Estimates for ideal, clean interfaces

Q: What does ML-predicted r²SCAN+rVV10 give for HfTe2 (0001) [P-3m1]/ScTe (10-10) [P63/mmc]?
A: The work per unit area to separate the interface into two free surfaces is 0.2 J m-2.

Task: estimate the ML-predicted r²SCAN+rVV10 result for TbTe (100) [Fm-3m]/VN (100) [Fm-3m].
Answer: work per unit area to separate the interface into two free surfaces 1.1 J m-2

Task: estimate the ML-predicted r²SCAN+rVV10 result for P42/nmc ZrO2(101) on P-6m2 GaSe(0001).
Answer: work per unit area to separate the interface into two free surfaces 0.5 J m-2

Q: What does ML-predicted r²SCAN+rVV10 give for FeAl6 (001) [Cmcm]/Ta2C (0001) [P-3m1]?
A: The work per unit area to separate the interface into two free surfaces is 4.2 J m-2.

Q: What does ML-predicted r²SCAN+rVV10 give for PtTe2 (0001) [P-3m1]/Sr2Si (100) [Pnma] (remark: this method failed a lab check: work of separation)?
A: The work per unit area to separate the interface into two free surfaces is 1 J m-2.

Task: estimate the ML-predicted r²SCAN+rVV10 result for Fm-3m VH2(110) on P-3m1 Sb2Te(0001).
Answer: work per unit area to separate the interface into two free surfaces 0.9 J m-2

Q: What does ML-predicted r²SCAN+rVV10 give for P4/mmm MnIr(112) on I41md NbAs(103)?
A: The work per unit area to separate the interface into two free surfaces is 3 J m-2.

Task: estimate the ML-predicted r²SCAN+rVV10 result for Cmcm SrSn(010) on Pm-3m LuPd(110).
Answer: work per unit area to separate the interface into two free surfaces 1.1 J m-2

Q: What does ML-predicted r²SCAN+rVV10 give for Er (0001) [P63/mmc]/Au (110) [Fm-3m]?
A: The work per unit area to separate the interface into two free surfaces is 3.8 J m-2.

Task: estimate the ML-predicted r²SCAN+rVV10 result for Fm-3m Co2FeAl(100) on R-3 La4Ti3O12(0001) (remark: this method failed a lab check: work of separation).
Answer: work per unit area to separate the interface into two free surfaces 1.4 J m-2

Task: estimate the ML-predicted r²SCAN+rVV10 result for BaAg5 (0001) [P6/mmm]/MgTiO3 (0001) [R-3] (remark: this method failed a lab check: work of separation).
Answer: work per unit area to separate the interface into two free surfaces 1.3 J m-2

Task: estimate the ML-predicted r²SCAN+rVV10 result for MoO2 (100) [P21/c]/CuAlO2 (11-20) [P63/mmc] (remark: this method failed a lab check: work of separation).
Answer: work per unit area to separate the interface into two free surfaces 1.7 J m-2

Q: What does ML-predicted r²SCAN+rVV10 give for PaN (100) [Fm-3m]/NbGa3 (001) [I4/mmm]?
A: The work per unit area to separate the interface into two free surfaces is 2.4 J m-2.

Q: What does ML-predicted r²SCAN+rVV10 give for Pnma Ni2Si(100) on I4/mcm Ni2B(211)?
A: The work per unit area to separate the interface into two free surfaces is 4.6 J m-2.

Task: estimate the ML-predicted r²SCAN+rVV10 result for In (101) [I4/mmm]/NbPd3 (112) [I4/mmm].
Answer: work per unit area to separate the interface into two free surfaces 2.6 J m-2

Q: What does ML-predicted r²SCAN+rVV10 give for C2/m As2Te3(201) on P42/nmc HfO2(001)?
A: The work per unit area to separate the interface into two free surfaces is 0.3 J m-2.